A fitted model's guesses for real and hypothetical materials

Task: estimate the ML-r²SCAN+rVV10 result for Zr3Zn5 [Cmcm].
Answer: estimated band gap E_g 0.00 eV

Task: estimate the ML-r²SCANh result for ordered Mg0.5Cd0.5O [C2/m].
Answer: estimated band gap E_g 2.66 eV

Task: estimate the ML-r2SCAN result for BaMgAuAl2 [Imm2].
Answer: estimated band gap E_g 0.00 eV

Task: estimate the ML-r2SCAN result for Ba3Ge2 [R-3].
Answer: estimated band gap E_g 0.00 eV